monoclinic As2Ca3Mg2S2 (C2/m, #12) was studied in ML-vdW-DF3-opt2, where its estimated electronic band gap equals 1.31 eV.
monoclinic Nb9Y16Zr8 (C2/m, #12) was studied in ML-DFT (r2SCAN), where its estimated electronic band gap equals 0.00 eV.